Q: What does ML-r²SCAN+rVV10 give for Zr2AsTe6 [C2/m]?
A: The heat of formation is -0.67 eV/atom.

Task: estimate the ML-r²SCAN result for Ba3Pd2Pt7 [R-3m].
Answer: heat of formation -0.72 eV/atom

Task: estimate the ML-r²SCANh result for Zn3MoN4 [I-42m].
Answer: heat of formation -0.30 eV/atom

Task: estimate the ML-r²SCAN result for Ba12SrAg5 [Immm].
Answer: heat of formation -0.13 eV/atom